Compound, Symmetry, Functional, Remark, Result
strontium yttrium indium bromide (SrYIn2Br6), No. 146, ML-r2SCAN+rVV10, -, ΔH_f -1.62 eV atom⁻¹
1T-PdTe2 (0001)/cubic CuBr (110) stack, -, ML-r2SCAN+rVV10 with HSE06 band edges, this method failed a lab check, electron Schottky barrier 1.44 eV
β-Mo2N (001) grown on cubic GaAs (100), -, ML-r2SCAN+rVV10, this method failed a lab check, work per unit area to separate the interface into two free surfaces 2.33 J/m2
Sc5Ga2Sb, I4/mcm, ML-r2SCAN+rVV10, -, ΔH_f -0.74 eV atom⁻¹